Predictions of a model fitted to DFT for known or invented materials.

Ru19Tm5P12 (P-62m, No. 189), interchange of one Ru atom and one Tm atom, charge: 0 by ML-DFT-r2SCAN -> formation energy of a close antisite pair 3.1 eV
disilver telluride (Ag2Te) (P-3m1, No. 164), interchange of one Ag atom and one Te atom, charge: 0 by ML-DFT-r2SCAN -> formation energy of a close antisite pair 1.8 eV